Machine-learning estimates, not calculations

compound; method; remark; work of separation (WoS) [J m-2]
β-Mo₂N(001) grown on tetragonal Mo₃B₂(100); ML-r2SCAN+rVV10; -; 5.15
tetragonal TaO₂(110) grown on orthorhombic Ag₅SbS₄(110); ML-r2SCAN+rVV10; this method failed a lab check: work of separation; 1.03